Estimates for ideal, clean interfaces

According to ML-predicted r2SCAN+rVV10, the L21 Co2FeAl (100)/orthorhombic V2B3 (010) interface has a work of separation W_sep of 4.8 J/m2.
According to ML-predicted r2SCAN+rVV10, P63/mcm Zr5Si3(10-10) on F-43m BP(110) (remark: this method failed a lab check: work of separation) has a work of separation W_sep of 3.6 J/m2.
At the ML-predicted r2SCAN+rVV10 level, the CsCl-type TbZn (110)/bcc Li (100) interface shows a work of separation W_sep of 1.5 J/m2.
According to ML-predicted r2SCAN+rVV10, the bcc Mo (100)/hexagonal Zn (10-10) interface has a work of separation W_sep of 3.6 J/m2.
According to ML-predicted r2SCAN+rVV10, the rhombohedral InSe (0001)/antifluorite Na2O (110) interface has a work of separation W_sep of 0.3 J/m2.
At the ML-predicted r2SCAN+rVV10 level, Amm2 KNbO3(100) on Pm-3m SrTiO3(110) shows a work of separation W_sep of 0.8 J/m2.
According to ML-predicted r2SCAN+rVV10, Pm-3m YAg(111) on Pnma MgB4(100) (remark: this method failed a lab check: work of separation) has a work of separation W_sep of 2.6 J/m2.
According to ML-predicted r2SCAN+rVV10, Pnma CaTiO3(100) on R3m GeTe(11-20) has a work of separation W_sep of 0.5 J/m2.
According to ML-predicted r2SCAN+rVV10, the orthorhombic YSi (001)/orthorhombic TiGe2 (010) interface has a work of separation W_sep of 1.8 J/m2.
At the ML-predicted r2SCAN+rVV10 level, the orthorhombic NbB (001)/tetragonal AgGaS2 (110) interface (remark: this method failed a lab check: work of separation) shows a work of separation W_sep of 2.1 J/m2.
According to ML-predicted r2SCAN+rVV10, the monoclinic CuAl (11-2)/hexagonal LiPd (10-10) interface has a work of separation W_sep of 3.2 J/m2.
At the ML-predicted r2SCAN+rVV10 level, the cubic LuMg (100)/cubic YH2 (111) interface shows a work of separation W_sep of 1.6 J/m2.
According to ML-predicted r2SCAN+rVV10, the hexagonal Tc (10-11)/rutile RuO2 (110) interface has a work of separation W_sep of 3.6 J/m2.
At the ML-predicted r2SCAN+rVV10 level, the stannite Ag2ZnSnS4 (001)/orthorhombic HfGeTe4 (010) interface shows a work of separation W_sep of 0.4 J/m2.
According to ML-predicted r2SCAN+rVV10, the cubic Laves phase HfMo2 (111)/monoclinic ScNbO4 (010) interface (remark: this method failed a lab check: work of separation) has a work of separation W_sep of 2.3 J/m2.
According to ML-predicted r2SCAN+rVV10, the orthorhombic MoO3 (100)/trigonal Tm2O2S (0001) interface has a work of separation W_sep of 0.4 J/m2.